# ML estimates

With ML-r2SCAN+U, we obtain for ZnNiHfO4 [Imma, #74] a hole eff. mass of 1.93 m_0.